Machine-learning estimates, not calculations

When As substituting for Hf paired with a single Cu atom replacing Hf at nearest-neighbour distance in monoclinic HfO2 [P21/c] is calculated with ML-estimated HSE06, the pair binding energy (As_Hf(+1) + Cu_Hf(+1) → As_Hf–Cu_Hf(+2)) is 0.41 eV.
When Ga on the Si site next to substitutional In on the C sublattice in 4H-SiC is calculated with surrogate HSE06, the binding energy (positive if they attract) (between neutral defects) is 1.71 eV.
We ran ML-HSE on a defect pair of an interstitial Co atom and an interstitial vanadium atom in corundum (Al2O3) and found that its pairing energy for (Co_i-vanadium_i)^- from Co_i^- + vanadium_i^0 (energy released on pairing) is 1.48 eV.
When the C_O-Na_i complex in monoclinic ZrO2 is calculated with estimated HSE06 (remark: shallow levels aren't counted), the transition level above valence band (+5/+4) is 2.71 eV.